Surrogate-model predictions

A15 tungsten(100) grown on hexagonal Ta₂GaC(0001) was studied in ML-r²SCAN+rVV10, where its work of separation equals 5.82 J/m2.
MgCu2-type ZrW₂(110) grown on cubic HoTl(110) was studied in ML-r²SCAN+rVV10, where its work of separation equals 3.48 J/m2.